crystal & space group & method & phonon free energy at 100 K [meV per atom] \\
\hline
Ag$_2$BAlS$_4$ & I$\bar{4}$, No. 82 & ML-r2SCAN+rVV10 & 45.6 \\
Al$_4$SnSb$_2$O & I$\bar{4}$2m, No. 121 & ML-r2SCAN+rVV10 & 37.6 \\
LiGeScO$_4$ & P6$_3$/mmc, No. 194 & ML-r²SCAN & 71.4 \\
Ca$_2$Be$_2$B$_2$PO$_8$ & P$\bar{1}$, No. 2 & ML-r2SCAN+U & 100.3 \\
Hf2O3Se & Ama2 & ML-r²SCAN & 55.3 \\
Mg$_4$O$_3$S & Pmn2$_1$, No. 31 & ML-r2SCAN+rVV10 & 66.1 \\
ordered SrSe$_{0.8}$S$_{0.2}$ & Immm, No. 71 & ML-r2SCAN+rVV10 & 18.2 \\
AuAlSb2S6 & P21212 & ML-r2SCAN+rVV10 & 33.1 \\